Surrogate-model predictions

{"compound": "Al(111) coating on AlPO4(10−12) (berlinite structure)", "method": "estimated r2SCAN+rVV10", "remark": "this method failed a lab check: a work of adhesion's change between two substrates", "work of separation [J/m²]": 0.8}
{"compound": "P63/mmc Pt2Si3(0001) on Fm-3m RbF(100)", "method": "estimated r2SCAN+rVV10", "remark": "this method failed a lab check: work of separation", "work of separation [J/m²]": 0.61}
{"compound": "I41md NbAs(001) on R-3m RbSmSe2(10-11)", "method": "estimated r2SCAN+rVV10", "remark": "this method failed a lab check: work of separation", "work of separation [J/m²]": 1.27}
{"compound": "Pm-3m ScPt3(111) on P3121 GaPO4(0001)", "method": "estimated r2SCAN+rVV10", "remark": "this method failed a lab check: work of separation", "work of separation [J/m²]": 2.25}
{"compound": "ZrAl3(101) [I4/mmm] covered by Ga(001) [Cmce]", "method": "estimated r2SCAN+rVV10", "work of separation [J/m²]": 2.44}
{"compound": "HoRh(111) [Pm-3m] covered by ZrIr3(100) [Pm-3m]", "method": "estimated r2SCAN+rVV10", "work of separation [J/m²]": 4.43}
{"compound": "ZrGe2(010) [Cmcm] covered by NbN(10-12) [P-6m2]", "method": "estimated r2SCAN+rVV10", "work of separation [J/m²]": 3.8}
{"compound": "SrTiO3(110) [Pm-3m] covered by LaSn3(110) [Pm-3m]", "method": "estimated r2SCAN+rVV10", "remark": "this method failed a lab check: work of separation", "work of separation [J/m²]": 1.21}
{"compound": "Cmmm Nb5B6(010) on P42/nmc ZrO2(001)", "method": "estimated r2SCAN+rVV10", "remark": "this method failed a lab check: work of separation", "work of separation [J/m²]": 2.59}
{"compound": "P42/mnm MgTa2O6(101) on P21 Te2O5(001)", "method": "estimated r2SCAN+rVV10", "work of separation [J/m²]": 1.19}
{"compound": "P-3m1 Ni2In3(01-11) on I-4 Ni3P(100)", "method": "estimated r2SCAN+rVV10", "work of separation [J/m²]": 2.7}
{"compound": "La2Zr2O7(110) [Fd-3m] covered by LaCd(110) [Pm-3m]", "method": "estimated r2SCAN+rVV10", "remark": "this method failed a lab check: work of separation", "work of separation [J/m²]": 1.23}